Estimates, from a fitted model

# ML-estimated lattice thermal conductivity [W/(m K)]; ML-estimated thermal conductivity [W m⁻¹ K⁻¹]
MgTi(IrSb)2 | 3.11 6.0
In3Sb4Ga | 6.1 6.2
Li0.74Ag0.26InSe2 | 1.73 1.91
CuIn0.1Al0.9Te2 | 4.76 3.61
CaSiP2 | 5.4 7.7
Ag2Ga2SeO3 | 0.91 1.17
orthorhombic Sr5Al2As6 (Pbam) | 1.49 1.33
Be6CrP7Sr3 | 4.64 3.09
LaCrP3 | 4.89 3.54
Sr3GeS | 1.06 0.85
TaRhSn | 11.3 8.6
CaAl4Sb7GaCd2 | 2.29 2.16
SnSb2Ni | 3.45 23.9
GeSbTe3 | 0.75 0.69
Cu2Ga0.12Ge0.88Se3 | 2.04 1.58
Ca2Zn5GeSb6 | 1.41 1.47